Throughout this document, values are a machine-learned model's estimates of what the named functional would produce, not calculations or measurements. Some random noise has been added.

The short answer is that the ML-predicted r2SCAN interfacial dopant segregation energy for a single B interstitial where PdGa (relaxed from COD 8103055) meets Si(111) (remark: an idealized interface) is -3.0 eV.
Modelling the Fe interstitial at the junction of Gd5Si3 (relaxed from COD 1533596) and Ge(111) (remark: an idealized interface) with ML-predicted r2SCAN, one finds that the interfacial segregation energy is -3.5 eV.
Question: For interstitial Zr at the boundary between Ge(001) and a film of GdSi (remark: an idealized interface), what is the dopant segregation energy (positive if the dopant prefers the semiconductor interior to every interface site) in ML-predicted r2SCAN? Answer: about -4.2 eV.
Our ML-predicted r2SCAN estimate of the dopant segregation energy (best interface site relative to the semiconductor interior, negative if the interface is preferred) for the WGe2 (MoSi2 type)/Si(001) heterointerface hosting In on a host lattice site (remark: an idealized interface) is about -1.20 eV.
Next is one Hf atom in an interstitial position at the junction of TiNi2Ga and Si(001) (remark: an idealized interface), where ML-predicted r2SCAN puts the interfacial segregation energy at -2.0 eV.
We consider Sn on a host lattice site at the junction of Y3Si5 and Ge(001) (remark: an idealized interface), for which the ML-predicted r2SCAN segregation energy (energy change on moving the dopant from inside the semiconductor to its most stable interface site) is -0.3 eV.
With the ML-predicted r2SCAN functional, the dopant segregation energy (best interface site relative to the semiconductor interior, negative if the interface is preferred) for O at an interstitial site at the interface between NbGe2 (CrSi2 type) and Si(001) (remark: an idealized interface) works out to -0.51 eV.
For the ScAl3/SiGe(001) interface with Ga at a site normally held by Si (remark: an idealized interface), the ML-predicted r2SCAN energy of segregation (dopant at the optimal interface site minus dopant in the semiconductor) is -0.25 eV.
The dopant segregation energy (best interface site relative to the semiconductor interior, negative if the interface is preferred) for an interstitial O atom where Tl meets Ge(111) (remark: an idealized interface), according to ML-predicted r2SCAN, is -1.2 eV.
Next is SrSi (relaxed from COD 1538529) on Ge(001) with substitutional Be at the interface (remark: an idealized interface), where ML-predicted r2SCAN puts the minimum segregation energy (interface minus semiconductor interior, at the most favourable site) at -0.8 eV.
In the case of amorphous TiO2 on Si(001) with an interstitial Pt atom at the interface (remark: an idealized interface; a learned potential made the glass), the segregation energy per atom (most stable interface position minus a position inside the semiconductor) from ML-predicted r2SCAN is about -1.6 eV.
ML-predicted r2SCAN puts the segregation energy (best interface site versus semiconductor bulk, negative values favour pile-up) for Sb on the Ge sublattice at an interface site in the Gd3Si5/Ge(001) stack (remark: an idealized interface) at -2.1 eV.
Turning to a substitutional Zn atom where amorphous Dy0.9Si0.1O1.55 meets SiGe(001) (remark: an idealized interface; a learned potential made the glass), the ML-predicted r2SCAN segregation energy amounts to about 0.3 eV.
For the Ag/Si(110) interface with one N atom in an interstitial position (remark: an idealized interface), ML-predicted r2SCAN gives the bulk-to-interface segregation energy as -1.6 eV.
We consider Be substituting for Si at the interface of Ir on Si(110) (remark: an idealized interface), for which the ML-predicted r2SCAN interface segregation energy (referenced to the dopant inside the semiconductor, negative if the best interface site attracts it) is -1.9 eV.
